# Machine-learning estimates (not first-principles results)

Within ML-HSE06, an As dopant on a N site in Al2(CN2)3 (space group R-3c) (remark: further charges may be stable) is found to have a charge-state transition level (0/-) referenced to the VBM of 3.46 eV. Vacancy-mediated Cs self-diffusion in cesium potassium palladium oxide (CsK2PdO2) (space group Pnnm) (ion charge: 3, path: the easiest) was studied in ML-HSE06 on a learned potential's paths, where its Em equals 0.44 eV.